Estimates, from a fitted model

Bear in mind that Mg0.7Ca0.3SiNb2O8 has an ML-estimated static relative permittivity of 19.6.
Nominal ML-estimated ΔH_f of ZrAgCl5: -1.6 eV/atom
If I recall correctly, Fe3O12P2Si3 has an ML-estimated volume per atom of 12.3 Å^3.
At ambient conditions the ML-estimated band gap of EuO0.99Se0.01 is 1.1 eV.
The ML-estimated index of refraction of NaLaSb2H4CO7 equals 1.85.
Al3La3O12Sc2 / ML-estimated static dielectric constant ε(0) / 53
Yes — the room-temperature ML-estimated static dielectric constant ε(0) of Ca3Nb2O8 is 31.
The ML-estimated bulk modulus K of H5Li3Pd is on the order of 22.9 GPa.
Importantly, the ML-estimated atomic volume of BaCaSm2O5 is 15.21 Å³.
AsLaNbO    ML-estimated Debye θ    300 K
In what follows, the ML-estimated energy gap of Sb2Se2Tl is taken as 0.97 electronvolts.
The ML-estimated band gap energy of KCa2TiSi2S8F, for what it's worth, is 2.0 eV.